Compound  Theory  Remark  Work of separation [J/m²]
NiAl (110) bonded to O-terminated PtCoO2 (0001)  ML-r2SCAN+rVV10  this method failed a lab check  3.34
Sr (001) bonded to NaTaO3 (010)  ML-r2SCAN+rVV10  this method failed a lab check  1.04
Ir (001) bonded to Sc2Si2O7 (110)  ML-r2SCAN+rVV10  this method failed a lab check  1.25
Tl (0001) bonded to RuB2 (210)  ML-r2SCAN+rVV10  this method failed a lab check  1.63
Mo (110) bonded to MoSi2 (001)  ML-r2SCAN+rVV10  this method failed a lab check  4.75
CuZn (110) bonded to Nb2C (01−11)  ML-r2SCAN+rVV10  this method failed a lab check  3.02
La (111) bonded to Ta-terminated Ta2N (0001)  ML-r2SCAN+rVV10  this method failed a lab check  3.21
Na(110) on PbWO4(101) (scheelite structure)  ML-r2SCAN+rVV10  this method failed a lab check  0.62
Tl (0001) bonded to Zr-terminated SrZrO3 (010)  ML-r2SCAN+rVV10  this method failed a lab check  0.61
Zn (0001) bonded to CoSi (001)  ML-r2SCAN+rVV10  this method failed a lab check  2.02
Ca(001) on YOF(0001) (rhombohedral oxyfluoride structure)  ML-r2SCAN+rVV10  this method failed a lab check  0.42
Au (111) bonded to NbN (110)  ML-r2SCAN+rVV10  this method failed a lab check  2.49
Na (110) bonded to AlN (11−20)  ML-r2SCAN+rVV10  this method failed a lab check  0.71
Tl(0001) on TiSi2(111) (C49 structure)  ML-r2SCAN+rVV10  this method failed a lab check  1.04
W (110) bonded to CuAlO2 (01−12)  ML-r2SCAN+rVV10  this method failed a lab check  2.05
Bi (0001) bonded to Pt2Si (100)  ML-r2SCAN+rVV10  this method failed a lab check  1.27